Values estimated by a neural network for possibly hypothetical materials:

1. Ca₂Pt₅Au₅ (#47): ML-DFT (PBEsol) bulk modulus 156 GPa
2. I-42d MgGeP2(001) on I-43d Sc4C3(110): ML-r2SCAN+rVV10 (remark: this method failed a lab check) interface separation energy 2.6 J/m^2
3. ordered Sr₀.₂₅Ca₀.₇₅Sn₀.₇₅Ge₀.₂₅P₂ (#117), (110) surface plane: ML-DFT (PBEsol) ionization energy 4.2 eV
4. CoAs₃ (#204): ML-r2SCAN meta-GGA high-frequency dielectric constant ε_∞ (r2SCAN) 22
5. Pm3̄m MgAg(110)/Pm3̄m Cu₃Au(111) stack: ML-r2SCAN+rVV10 (remark: this method failed a lab check) interface separation energy 2.5 J/m^2
6. Co3ScSnS2 (R-3m), (01-15) surface, from the bulk band edges: ML-r2SCAN meta-GGA ionization energy 4.4 eV
7. CsNaMoO₄·2H₂O (#19), (101) surface plane, from the bulk band edges: ML-r2SCAN meta-GGA ionization energy 6.7 eV
8. Nb₃Te (#223), (210) surface plane: ML-r2SCAN+rVV10 surface energy σ 2.1 J/m^2